ML estimates for real and hypothetical materials (not calculations):

[ML-r²SCAN with HSE06's shift] amorphous Si74Ti15Al11 oxide (remark: a learned potential made the glass; this method failed a lab check): estimated Tauc gap = 4.75 eV
[an ML model of the study of a defect (r²SCAN+rVV10, against HSE06's band edges)] WS2 (space group P63/mmc), Ru on W's site (remark: further charges may be stable): defect's formation energy in mid-gap, under the growth that favours it = 2.23 eV
[ML-HSE06+SOC] GaAs/MgS0.8125Se0.1875 on GaAs(001) (remark: this method failed a lab check): hole barrier from the first layer into the second = 2.29 eV
[an ML model of a learned potential] amorphous Mg64La36 oxynitride with 37% N: density = 4.49 g/cm³
[ML-hybrid DFT (HSE06)] Ba3ZnPtO6 (space group R-3c, No. 167), Ti_O (remark: further charges may be stable): transition level above valence band (0/-1) = 2.52 eV
[ML-DFT (r2SCAN)] (0001) LiZn2ScS4 surface (space group R3m, No. 160): ionization energy = 4.40 eV
[ML-r²SCAN with HSE06 band edges] Ba3V6O6N8 (space group P-3, No. 147), N_O (remark: further charges may be stable): transition level above valence band (0/-1) = 0.90 eV
[ML-hybrid DFT (HSE06)] CuPtRhS4 (space group C2, No. 5): estimated band gap = 1.12 eV
[ML-DFT (r2SCAN)] (010) Zn3Ga2Sn2TiN8 surface (space group Pc, No. 7): ionization energy = 5.43 eV
[ML-r²SCAN with HSE06 band edges] Ca2ZnAsP (space group Cmc2_1, No. 36), V_P, growth conditions most conducive to defect formation (remark: further charges may be stable): formation energy with Fermi level in mid gap = 1.46 eV
[ML-DFT (r2SCAN)] IrGa5Zn6 (space group Cmmm, No. 65): estimated band gap = 0.00 eV
[ML-DFT (r2SCAN)] Er6Mg5Si (space group Cmmm, No. 65) (remark: 4f levels left out): estimated band gap = 0.00 eV